These calculated values have been blurred a little, so none is exact.

The association energy (isolated defects minus complex) for (Ge_Al–Mg_Al)′′′ from Ge_Al′′ + Mg_Al′ obtained with approximate PBE0 for the Mg-Ge pair (MgAl–GeAl) in α-Al2O3 (R-3c) (remark: some electrons of Ge_Al–Mg_Al(-3) may be the host's own) is about -0.6 eV.
With approximate DFT (r2SCAN), the association energy (isolated defects minus complex) for (Zn_Si–F_i)^{×} from Zn_Si′ + F_i^{•} for Zn on Si's site next to interstitial F in diamond cubic Si (Fd-3m) is 1.10 eV.
For the association energy (isolated defects minus complex) for (B_N–N_B)′′ from B_N′′ + N_B^{×} of B on N's site next to N on B's site in h-BN (P63/mmc), approximate PBE0 yields about 8.26 eV.
If approximate DFT (r2SCAN) is used for the C-C pair (CSi–CSi) in 4H-SiC, the resulting association energy (isolated defects minus complex) for (C_Si–C_Si)^{×} from C_Si^{×} + C_Si^{×} is -0.10 eV.
Modelling the H-N pair (H_i–N_O) in quartz-type GeO2 with approximate PBE0, one finds that the association energy (isolated defects minus complex) for (N_O–H_i)^{•} from N_O^{×} + H_i^{•} is 1.04 eV.
The value we adopt for the approximate hybrid DFT (HSE06) association energy (isolated defects minus complex) for (F_i–F_i)′ from F_i′ + F_i^{×} of the F-F pair (F_i–F_i) in cubic CaF2 is about 0.19 eV.
Estimated association energy (isolated defects minus complex) for Fermi level at the host's own trapped hole's level for the vacancy-Mg pair (VIn–MgIn) in bixbyite In2O3 (remark: Mg_In–v_In(+2) can rearrange into a lower defect; the host may rearrange around Mg_In–v_In(+2); the host may rearrange around Mg_In(+1); v_In(+2) can rearrange into a lower defect; the host may rearrange around v_In(+2)) (approximate hybrid DFT (HSE06)): 0.7 eV.
Note that the approximate PBE0 association energy (isolated defects minus complex) for (Al_Hf–Si_Hf)^{••} from Al_Hf^{•} + Si_Hf^{•} for Al on Hf's site next to Si on Hf's site in HfZrO4 (Pc, an ordered alloy) (remark: the host may rearrange around Al_Hf–Si_Hf(+2); the host may rearrange around Al_Hf(+1)) is 0.97 eV.
